Values estimated by a neural network for real and hypothetical materials.

[ML-r2SCAN meta-GGA] Sr2Zn3O5 (Amm2), (011) surface: surface energy = 0.98 J/m2
[ML-r2SCAN+rVV10] InSnF3 (Cm), (010) surface: surface energy = 0.25 J/m2
[ML-r2SCAN meta-GGA] Y2Fe3IrSi4 (P4/nmm), (100) surface plane: surface energy = 1.84 J/m2
[ML-r2SCAN+rVV10] Cs3KTl2Br6 (C2/m), (001) surface plane: surface energy = 0.22 J/m2
[ML-r2SCAN meta-GGA] TbFeSi (P4/nmm), (001) surface: surface energy = 0.75 J/m2
[ML-r2SCAN meta-GGA] MgCrSe2 (C2/m), (20-1) surface plane: surface energy = 0.39 J/m2
[ML-r2SCAN+rVV10] LiMgAlP2 (P-4m2), (110) surface plane: surface energy = 0.90 J/m2
[ML-r2SCAN+rVV10] ScAlSiTe (P-3m1), (02-21) surface plane: surface energy = 0.58 J/m2
[ML-r2SCAN meta-GGA] Ru2ScSi (Fm-3m), (331) surface: surface energy = 2.16 J/m2
[ML-r2SCAN+rVV10] NpTiAlSe2 (Fm-3m), (211) surface plane: surface energy = 0.87 J/m2
[ML-DFT (PBEsol)] Ta3Ga3SiNi9 (P4/mmm), (110) surface plane: surface energy = 2.08 J/m2
[ML-r2SCAN meta-GGA] ScTi8Nb8As7O48 (P1), (110) surface: surface energy = 0.75 J/m2
[ML-r2SCAN+rVV10] Ba2SiO4 (Pnma), (100) surface: surface energy = 0.99 J/m2
[ML-r2SCAN meta-GGA] Ag2CaGeS4 (Pc), (101) surface plane: surface energy = 0.36 J/m2
[ML-r2SCAN+rVV10] Li2HoYTe4 (P3m1), (01-14) surface plane: surface energy = 0.50 J/m2
[ML-r2SCAN meta-GGA] AgZnAl (Imm2), (010) surface plane: surface energy = 0.84 J/m2
[ML-r2SCAN meta-GGA] Zr5H2N4O5 (Fmm2), (100) surface plane: surface energy = 0.75 J/m2
[ML-r2SCAN meta-GGA] LaYMgZn (P4mm), (102) surface plane: surface energy = 0.99 J/m2
[ML-r2SCAN meta-GGA] Li2Mg3NpS6 (C2/m), (001) surface plane: surface energy = 0.54 J/m2
[ML-r2SCAN+rVV10] PrCuPt2 (Cmcm), (001) surface plane: surface energy = 1.61 J/m2
[ML-r2SCAN+rVV10] HgAu7TcSb7F48 (P-1), (001) surface: surface energy = 0.18 J/m2
[ML-r2SCAN meta-GGA] HoPd5Ge (P4/mmm), (111) surface: surface energy = 1.56 J/m2
[ML-r2SCAN+rVV10] Li3Tm4In2Pt8S (P-3m1), (01-12) surface plane: surface energy = 1.39 J/m2
[ML-r2SCAN meta-GGA] SmPtSi3 (I4mm), (001) surface plane: surface energy = 1.38 J/m2
[ML-r2SCAN+rVV10] TlAl2I3 (P21/m), (10-1) surface plane: surface energy = 0.18 J/m2
[ML-r2SCAN meta-GGA] CsHgVO4 (C2/c), (100) surface: surface energy = 0.25 J/m2
[ML-r2SCAN meta-GGA] Zr2NiIn (Fm-3m), (331) surface: surface energy = 1.40 J/m2
[ML-r2SCAN meta-GGA] Ba2Ho2MgCo2Au (P3m1), (0001) surface plane: surface energy = 0.33 J/m2
[ML-r2SCAN meta-GGA] ZrNbGaGe3 (C2), (10-1) surface plane: surface energy = 1.50 J/m2
[ML-r2SCAN+rVV10] Pd2Na (P63/mmc), (10-10) surface plane: surface energy = 1.27 J/m2
[ML-r2SCAN+rVV10] CsTlFeSbF6 (P-1), (01-6) surface plane: surface energy = 0.24 J/m2
[ML-r2SCAN+rVV10] CaPu2Se3 (I4mm), (112) surface plane: surface energy = 0.84 J/m2